# Output of a DFT surrogate for known or invented materials (not first-principles results)

Mg₈PtMo₂ (space group No. 12) / ML-r2SCAN / estimated band gap 0.00 eV
Sr₇Zr(BO₃)₆ (space group No. 148) / ML-r2SCAN / modulus of rigidity (G) 34.7 GPa
Sc₆Ti₆Co₂Ge₇ (space group No. 12) / ML-r2SCAN / Drude plasma energy ħΩ_p 1.38 eV
Mg₁₆BeTe₅S₁₂(001) surface (space group No. 2), from the bulk band edges / ML-HSE06 / valence band maximum below the vacuum level 5.73 eV
LiFeSe₂(102) surface (space group No. 122) / ML-RPBE / RPBE adsorption energy of H 0.21 eV
ScPdPt₆ (space group No. 123) / ML-r2SCAN / formation energy -0.58 eV/atom
largely disordered LaRe on amorphous HfSiO4 / ML-r2SCAN (remark: a learned potential made the glass; this method failed a lab check) / Φm,eff 3.60 eV
Cu(111)/single-layer PdS₂ contact / ML-r2SCAN+rVV10 / Wad (unrelaxed) 1.29 J/m²
melt-quenched amorphous silicon aluminum yttrium oxynitride (Al/(Si+Al+Y) = 0.25, Y/(Si+Al+Y) = 0.14, N/(N+O) = 0.22) / ML-r2SCAN with HSE06's shift (remark: a learned potential made the glass; this method failed a lab check) / estimated Tauc band gap 5.36 eV
melt-quenched amorphous S₀.₄₄Sb₀.₄₃Te₀.₁₃ / ML-r2SCAN with HSE06's shift (remark: a learned potential made the glass; this method failed a lab check) / estimated Tauc band gap 1.19 eV
Sr₃AlSb₃ (space group No. 64) / ML-LDA / compression modulus 40.8 GPa
Ge(100) covered by BeCo / ML-r2SCAN / specific interfacial energy 0.96 J/m²
Ta₄W₃ (space group No. 139) / ML-r2SCAN / room-temperature resistivity 9.9 μΩ cm
tetragonal MoO₂(100)/rhombohedral RbDyO₂(101̄4) interface, fit 4 / ML-r2SCAN+rVV10 (remark: this method failed a lab check) / separation work 0.62 J/m²
In₀.₀₆₂₅Al₀.₁₂₅Ga₀.₈₁₂₅As/Al₀.₆₂₅Ga₀.₃₇₅As₀.₃₁₂₅P₀.₆₈₇₅ heterojunction, coherently strained to (001)-oriented GaAs / ML-HSE06+SOC (remark: this method failed a lab check) / conduction band offset (Al₀.₆₂₅Ga₀.₃₇₅As₀.₃₁₂₅P₀.₆₈₇₅ relative to In₀.₀₆₂₅Al₀.₁₂₅Ga₀.₈₁₂₅As) -0.05 eV
Ni₅Pt₃ (space group No. 10) / ML-r2SCAN+D4 / estimated band gap 0.00 eV
VPt₁₂Ga₃ (space group No. 129) / ML-r2SCAN / Drude plasma energy ħΩ_p 3.24 eV
melt-quenched amorphous WInOx (W:In = 85:15) / ML-r2SCAN (remark: a learned potential made the glass) / zero-frequency dielectric constant 10.8
Y₇Al₃₆Zn₂Ir₈Pt₇ (space group No. 139) / ML-r2SCAN / Drude plasma energy ħΩ_p 3.34 eV
Sc₇Zr₅ (space group No. 8) / ML-r2SCAN / estimated band gap 0.00 eV
Ni₅Zn₂Sn(010) surface (space group No. 65) / an ML model of the study of adsorption in HSE06 (starting from r2SCAN's structures) / Ead of H using HSE06 -0.69 eV
Sm3AlS6 (space group Cmc21) / ML-HSEsol / optical dielectric constant 5.56
CaCrP₂O₇ (space group No. 14) / ML-r2SCAN+U / hole mass 27.9 mₑ
RhIrSb₂S₂ (space group No. 225), vanadium dopant on an iridium site / ML-r2SCAN with HSE06 band edges (remark: further charges may be stable) / charge-state transition level (-/0) referenced to the VBM 0.65 eV
MnPtZr (space group P63/mmc), (10-12) surface / ML-r2SCAN / surface energy per unit area 1.70 J/m²
a-Cu₀.₇₁Zr₀.₁₁Ni₀.₁Ta₀.₀₈ / ML-r2SCAN (remark: a learned potential made the glass; the modulus is about 15% above a fully relaxed glass's) / E 100 GPa
β-Ga₂O₃(010) covered by PtAl₂ / ML-r2SCAN with HSE06 band edges (remark: this method failed a lab check) / Schottky barrier height for electrons 0.20 eV
CaMgPdF₆ (space group No. 163) / ML-r2SCAN+U / formation energy -3.19 eV/atom
zinc-blende BN(110)/rhombohedral BaSiF₆(112̄0) interface / ML-r2SCAN+rVV10 with HSE06 band edges / valence band offset (BN relative to BaSiF₆) 3.51 eV
Cr₂ZnSnTe (space group No. 1) / ML-r2SCAN+rVV10 / estimated band gap 0.00 eV
In0.5Ga0.5P/Al0.9375Ga0.0625As0.125P0.875 on GaP(001) / ML-HSE06+SOC (remark: this method failed a lab check) / conduction band offset (Al₀.₉₃₇₅Ga₀.₀₆₂₅As₀.₁₂₅P₀.₈₇₅ relative to In₀.₅Ga₀.₅P) -0.38 eV
amorphous Al52Si33Sc15 oxynitride with 50% N / ML-r2SCAN (remark: a learned potential made the glass) / zero-frequency dielectric constant 10.5